Estimates, from a fitted model

For each compound: ML-estimated ionization energy [eV]; ML-estimated Debye temperature [kelvin]
I2O3 7.04, 200
Na6Te2Mo4O21 7.98, 340
InGa3.58Ge0.42Sb5 4.82, 250
ZrS0.84Se1.16 6.48, 240
OS 7.52, 210
ZrS0.91Se1.09 6.48, 240
Re3P7 5.27, 560
HfAl2Se5 6.26, 230